# Learned estimates of DFT results for real and hypothetical materials

ML-r2SCAN meta-GGA predicts that Mn₂Al₂GaCu₈Ag₆ [P1] has a largest principal plasma frequency of 5.40 eV.